At the ML-r²SCAN level, a-Ga<sub>43</sub>Te<sub>26</sub>Si<sub>31</sub> (remark: a learned potential made the glass) shows a static dielectric constant of 17.3.
At the ML-r²SCAN level, amorphous Sn73Zr27 oxide (remark: a learned potential made the glass) shows a static dielectric constant of 16.2.
According to ML-r²SCAN, a-Y<sub>54</sub>Se<sub>21</sub>S<sub>25</sub> (remark: a learned potential made the glass) has a static dielectric constant of 17.1.
At the ML-r²SCAN level, amorphous Fe63Ti17La13Ge7 oxide (remark: a learned potential made the glass) shows a static dielectric constant of 18.1.